Machine-learning estimates, not calculations

We ran ML-hybrid DFT (HSE06) on the C–Be complex (C_O–Be_Zr) in ordered Hf0.5Zr0.5O2 (space group Pc) (alloy in an ordered configuration) and found that its binding energy of the complex (neutral pair from neutral constituents, positive = bound) is 6.24 eV.
We ran ML-predicted hybrid DFT (HSE06) on interstitial Fe next to interstitial Na in diamond cubic Si (space group Fd-3m) and found that its binding energy of the complex (neutral pair from neutral constituents, positive = bound) is 0.15 eV.
When the F–Ca complex (F_O–Ca_Al) in alpha-Al2O3 (space group R-3c) is calculated with estimated hybrid DFT (HSE06), the binding energy of the complex (Fermi energy at the valence band edge, positive = bound) is 0.02 eV.
We ran ML-hybrid DFT (HSE06) on O on F's site next to W on Ca's site in CaF2 (space group Fm-3m) and found that its binding energy of the complex (O_F (q = +1) + W_Ca (q = +2) ⇌ (O_F-W_Ca) (q = +3), positive = bound) is -0.65 eV.
We ran ML-hybrid DFT (HSE06) on the vacancy–B complex (V_P–B_Ga) in zinc blende GaP and found that its binding energy of the complex (neutral pair from neutral constituents, positive = bound) is 0.27 eV.
We ran estimated hybrid DFT (HSE06) on the Fe–vacancy complex (Fe_i–V_N) in β-Si3N4 and found that its binding energy of the complex (neutral pair from neutral constituents, positive = bound) is 3.31 eV.
When the Mn–Sn complex (Mn_i–Sn_Ga) in wurtzite GaN is calculated with ML-predicted hybrid DFT (HSE06), the binding energy of the complex (neutral pair from neutral constituents, positive = bound) is 0.1 eV.
We ran estimated hybrid DFT (HSE06) on the Re–La complex (Re_Mo–La_Mo) in 2H-MoS2 (space group P63/mmc) and found that its binding energy of the complex (neutral pair from neutral constituents, positive = bound) is 1.35 eV.
When the Sr–Fe complex (Sr_In–Fe_In) in zinc blende InP is calculated with ML-estimated hybrid DFT (HSE06), the binding energy of the complex (Fe_In (q = 0) + Sr_In (q = -1) ⇌ (Fe_In-Sr_In) (q = -1), positive = bound) is 0.19 eV.
We ran estimated hybrid DFT (HSE06) on the vacancy–Ta complex (V_Sc–Ta_Sc) in cubic Sc2O3 (space group Ia-3) and found that its binding energy of the complex (Ta_Sc (q = 0) + V_Sc (q = -3) ⇌ (Ta_Sc-V_Sc) (q = -3), positive = bound) is 0.39 eV.
We ran ML-predicted hybrid DFT (HSE06) on the N–Li complex (N_i–Li_i) in monoclinic HfO2 and found that its binding energy of the complex (neutral pair from neutral constituents, positive = bound) is 3.49 eV.
When the Ga–F complex (Ga_i–F_O) in monoclinic Ga2O3 is calculated with estimated hybrid DFT (HSE06), the binding energy of the complex (F_O (q = +1) + Ga_i (q = +1) ⇌ (F_O-Ga_i) (q = +2), positive = bound) is -0.11 eV.
We ran ML-hybrid DFT (HSE06) on the Y–B complex (Y_La–B_La) in hexagonal La2O3 and found that its binding energy of the complex (B_La (q = -2) + Y_La (q = -1) ⇌ (B_La-Y_La) (q = -3), positive = bound) is 0.26 eV.
We ran surrogate hybrid DFT (HSE06) on the K–Te complex (K_i–Te_O) in rutile GeO2 and found that its binding energy of the complex (neutral pair from neutral constituents, positive = bound) is 0.24 eV.
When the In–Ca complex (In_Zr–Ca_Zr) in m-ZrO2 is calculated with ML-estimated hybrid DFT (HSE06), the binding energy of the complex (Fermi energy at mid-gap, positive = bound) is -0.27 eV.
When the Si–Mn complex (Si_Ge–Mn_Ge) in α-Ge is calculated with ML-hybrid DFT (HSE06), the binding energy of the complex (Mn_Ge (q = 0) + Si_Ge (q = 0) ⇌ (Mn_Ge-Si_Ge) (q = 0), positive = bound) is 0.04 eV.
When the Cl–Ga complex (Cl_i–Ga_C) in 4H-SiC is calculated with ML-hybrid DFT (HSE06), the binding energy of the complex (neutral pair from neutral constituents, positive = bound) is 3.04 eV.
We ran ML-predicted hybrid DFT (HSE06) on the O–Hf complex (O_N–Hf_B) in h-BN (space group P63/mmc) and found that its binding energy of the complex (neutral pair from neutral constituents, positive = bound) is 3.5 eV.
We ran ML-estimated hybrid DFT (HSE06) on Sc on Y's site next to Si on Y's site in cubic Y2O3 (space group Ia-3) and found that its binding energy of the complex (Fermi energy at the conduction band edge, positive = bound) is 0.15 eV.
We ran estimated hybrid DFT (HSE06) on the K–Zr complex (K_i–Zr_W) in 2H-WSe2 and found that its binding energy of the complex (Fermi energy at the conduction band edge, positive = bound) is 0.83 eV.
When Ag on Mg's site next to interstitial Cu in MgO (space group Fm-3m) is calculated with surrogate hybrid DFT (HSE06), the binding energy of the complex (Ag_Mg (q = +1) + Cu_i (q = +2) ⇌ (Ag_Mg-Cu_i) (q = +3), positive = bound) is -0.24 eV.
When a vacancy of O next to interstitial F in alpha-quartz SiO2 (space group P3221) is calculated with surrogate hybrid DFT (HSE06), the binding energy of the complex (neutral pair from neutral constituents, positive = bound) is 3.03 eV.
We ran ML-estimated hybrid DFT (HSE06) on the Mn–C complex (Mn_i–C_O) in α-SnO and found that its binding energy of the complex (Fermi energy at the conduction band edge, positive = bound) is 0.88 eV.
When the vacancy–Ti complex (V_Sn–Ti_Sn) in cassiterite (SnO2) is calculated with surrogate hybrid DFT (HSE06), the binding energy of the complex (Ti_Sn (q = 0) + V_Sn (q = -4) ⇌ (Ti_Sn-V_Sn) (q = -4), positive = bound) is 0.93 eV.
When N on S's site next to Zn on W's site in 2H-WS2 (space group P63/mmc) is calculated with ML-predicted hybrid DFT (HSE06), the binding energy of the complex (Fermi energy at the conduction band edge, positive = bound) is -1.32 eV.
When the Ga–Cl complex (Ga_Si–Cl_N) in Si2N2O (space group Cmc21) is calculated with ML-hybrid DFT (HSE06), the binding energy of the complex (neutral pair from neutral constituents, positive = bound) is 3.92 eV.
When the vacancy–Ag complex (V_As–Ag_B) in cubic BAs is calculated with surrogate hybrid DFT (HSE06), the binding energy of the complex (Fermi energy at the conduction band edge, positive = bound) is 2.39 eV.
We ran estimated hybrid DFT (HSE06) on the F–Ag complex (F_Te–Ag_Cd) in zinc blende CdTe (space group F-43m) and found that its binding energy of the complex (neutral pair from neutral constituents, positive = bound) is 1.97 eV.
We ran surrogate hybrid DFT (HSE06) on interstitial H next to interstitial Mn in ceria (CeO2) (space group Fm-3m) and found that its binding energy of the complex (H_i (q = +1) + Mn_i (q = +3) ⇌ (H_i-Mn_i) (q = +4), positive = bound) is 0.03 eV.
We ran ML-predicted hybrid DFT (HSE06) on the Li–Ba complex (Li_Ga–Ba_Ga) in zinc blende GaAs and found that its binding energy of the complex (Ba_Ga (q = -1) + Li_Ga (q = -2) ⇌ (Ba_Ga-Li_Ga) (q = -3), positive = bound) is -0.32 eV.
We ran ML-estimated hybrid DFT (HSE06) on the Na–Sn complex (Na_i–Sn_Ti) in rutile TiO2 (space group P42/mnm) and found that its binding energy of the complex (Fermi energy at mid-gap, positive = bound) is -0.06 eV.
We ran surrogate hybrid DFT (HSE06) on the Sb–N complex (Sb_Si–N_Ge) in zinc blende Si0.5Ge0.5 (space group F-43m) (alloy in an ordered configuration) and found that its binding energy of the complex (N_Ge (q = -1) + Sb_Si (q = +1) ⇌ (N_Ge-Sb_Si) (q = 0), positive = bound) is 1.29 eV.